Surrogate-model predictions for real and hypothetical materials (not first-principles results):

(Lu,Hg)Ox-inserted amorphous SiO2/HfO2 (inserted cations: 75% Lu, 25% Hg) by ML-r²SCAN (remark: a learned potential made the glass; this method failed a lab check; the HfO2 is largely crystalline) → threshold voltage shift -0.54 V
amorphous SiO2/HfO2 with an oxide layer of 50% B and 50% Ca, at 10.9×10¹⁴ cations/cm² by ML-r²SCAN (remark: a learned potential made the glass; this method failed a lab check; the HfO2 is largely crystalline) → threshold voltage shift -0.60 V
(Li,Sn)Ox-inserted amorphous SiO2/HfO2 (inserted cations: 75% Li, 25% Sn) by ML-r²SCAN (remark: a learned potential made the glass; this method failed a lab check; the HfO2 is largely crystalline) → threshold voltage shift -0.71 V
amorphous SiO2/HfO2 with an oxide layer of 75% Lu and 25% Nd by ML-r²SCAN (remark: a learned potential made the glass; this method failed a lab check; the HfO2 is largely crystalline) → threshold voltage shift -0.33 V
(Mg,Pm)Ox-inserted amorphous SiO2/HfO2 (inserted cations: 50% Mg, 50% Pm) by ML-r²SCAN (remark: a learned potential made the glass; this method failed a lab check; the HfO2 is largely crystalline) → threshold voltage shift -0.46 V
(Na,Sr)Ox-inserted amorphous SiO2/HfO2 (inserted cations: 75% Na, 25% Sr) by ML-r²SCAN (remark: a learned potential made the glass; this method failed a lab check; the HfO2 is largely crystalline) → threshold voltage shift -1.53 V
(Lu,Bi)Ox-inserted amorphous SiO2/HfO2 (inserted cations: 75% Lu, 25% Bi) by ML-r²SCAN (remark: a learned potential made the glass; this method failed a lab check; the HfO2 is largely crystalline) → threshold voltage shift -0.41 V
(Sn,Th)Ox-inserted amorphous SiO2/HfO2 (inserted cations: 75% Sn, 25% Th) by ML-r²SCAN (remark: a learned potential made the glass; this method failed a lab check; the HfO2 is largely crystalline) → threshold voltage shift -0.10 V
amorphous SiO2/HfO2 with an oxide layer of 75% Mo and 25% Gd by ML-r²SCAN (remark: a learned potential made the glass; this method failed a lab check; the HfO2 is largely crystalline) → threshold voltage shift -0.27 V
(Na,B)Ox-inserted amorphous SiO2/HfO2 (inserted cations: 75% Na, 25% B) by ML-r²SCAN (remark: a learned potential made the glass; this method failed a lab check; the HfO2 is largely crystalline) → threshold voltage shift -1.37 V
(Zr,Bi)Ox-inserted amorphous SiO2/HfO2 (inserted cations: 75% Zr, 25% Bi) by ML-r²SCAN (remark: a learned potential made the glass; this method failed a lab check; the HfO2 is largely crystalline) → threshold voltage shift -0.28 V
(Mo,U)Ox-inserted amorphous SiO2/HfO2 (inserted cations: 75% Mo, 25% U) by ML-r²SCAN (remark: a learned potential made the glass; this method failed a lab check; the HfO2 is largely crystalline) → threshold voltage shift -0.24 V
a-SiO2/a-HfO2 interface with La–Sr oxide interlayer (cation ratio 50:50, total cation dose 10.9×10¹⁴ cm⁻²) by ML-r²SCAN (remark: a learned potential made the glass; this method failed a lab check; the HfO2 is largely crystalline) → threshold voltage shift -0.96 V
(In,Be)Ox-inserted amorphous SiO2/HfO2 (inserted cations: 75% In, 25% Be) by ML-r²SCAN (remark: a learned potential made the glass; this method failed a lab check; the HfO2 is largely crystalline) → threshold voltage shift -0.11 V
amorphous SiO2/HfO2 with an oxide layer of Y, at 10.9×10¹⁴ cations/cm² by ML-r²SCAN (remark: a learned potential made the glass; this method failed a lab check; the HfO2 is largely crystalline) → threshold voltage shift -0.39 V
amorphous SiO2/HfO2 with an oxide layer of 75% Sc and 25% Y by ML-r²SCAN (remark: a learned potential made the glass; this method failed a lab check; the HfO2 is largely crystalline) → threshold voltage shift -0.19 V
amorphous SiO2/HfO2 with an oxide layer of 75% Ti and 25% Bi by ML-r²SCAN (remark: a learned potential made the glass; this method failed a lab check; the HfO2 is largely crystalline) → threshold voltage shift -0.26 V
amorphous SiO2/HfO2 with an oxide layer of 50% Mo and 50% Pm by ML-r²SCAN (remark: a learned potential made the glass; this method failed a lab check; the HfO2 is largely crystalline) → threshold voltage shift -0.35 V
(Ce,Tc)Ox-inserted amorphous SiO2/HfO2 (inserted cations: 50% Ce, 50% Tc) by ML-r²SCAN (remark: a learned potential made the glass; this method failed a lab check; the HfO2 is largely crystalline) → threshold voltage shift -0.40 V
amorphous SiO2/HfO2 with an oxide layer of 50% Tm and 50% Nb by ML-r²SCAN (remark: a learned potential made the glass; this method failed a lab check; the HfO2 is largely crystalline) → threshold voltage shift -0.08 V
amorphous SiO2/HfO2 with an oxide layer of 75% V and 25% Mo by ML-r²SCAN (remark: a learned potential made the glass; this method failed a lab check; the HfO2 is largely crystalline) → threshold voltage shift -0.24 V
(Pm,In)Ox-inserted amorphous SiO2/HfO2 (inserted cations: 75% Pm, 25% In) by ML-r²SCAN (remark: a learned potential made the glass; this method failed a lab check; the HfO2 is largely crystalline) → threshold voltage shift -0.46 V
(Ac,Lu)Ox-inserted amorphous SiO2/HfO2 (inserted cations: 75% Ac, 25% Lu) by ML-r²SCAN (remark: a learned potential made the glass; this method failed a lab check; the HfO2 is largely crystalline) → threshold voltage shift -0.51 V
(Nd,Eu)Ox-inserted amorphous SiO2/HfO2 (inserted cations: 75% Nd, 25% Eu) by ML-r²SCAN (remark: a learned potential made the glass; this method failed a lab check; the HfO2 is largely crystalline) → threshold voltage shift -0.54 V
(Ba,Po)Ox-inserted amorphous SiO2/HfO2 (inserted cations: 50% Ba, 50% Po) by ML-r²SCAN (remark: a learned potential made the glass; this method failed a lab check; the HfO2 is largely crystalline) → threshold voltage shift -1.23 V
(Li,Mo)Ox-inserted amorphous SiO2/HfO2 (inserted cations: 75% Li, 25% Mo) by ML-r²SCAN (remark: a learned potential made the glass; this method failed a lab check; the HfO2 is largely crystalline) → threshold voltage shift -0.87 V
(P,Ho)Ox-inserted amorphous SiO2/HfO2 (inserted cations: 75% P, 25% Ho) by ML-r²SCAN (remark: a learned potential made the glass; this method failed a lab check; the HfO2 is largely crystalline) → threshold voltage shift -0.40 V
(Ga,Ho)Ox-inserted amorphous SiO2/HfO2 (inserted cations: 75% Ga, 25% Ho) by ML-r²SCAN (remark: a learned potential made the glass; this method failed a lab check; the HfO2 is largely crystalline) → threshold voltage shift -0.02 V
(B,Li)Ox-inserted amorphous SiO2/HfO2 (inserted cations: 50% B, 50% Li) by ML-r²SCAN (remark: a learned potential made the glass; this method failed a lab check; the HfO2 is largely crystalline) → threshold voltage shift -0.71 V
amorphous SiO2/HfO2 with an oxide layer of Zr, at 10.9×10¹⁴ cations/cm² by ML-r²SCAN (remark: a learned potential made the glass; this method failed a lab check; the HfO2 is largely crystalline) → threshold voltage shift -0.09 V
(Nb,Tb)Ox-inserted amorphous SiO2/HfO2 (inserted cations: 50% Nb, 50% Tb) by ML-r²SCAN (remark: a learned potential made the glass; this method failed a lab check; the HfO2 is largely crystalline) → threshold voltage shift -0.19 V
(Ga,Tl)Ox-inserted amorphous SiO2/HfO2 (inserted cations: 50% Ga, 50% Tl) by ML-r²SCAN (remark: a learned potential made the glass; this method failed a lab check; the HfO2 is largely crystalline) → threshold voltage shift -0.75 V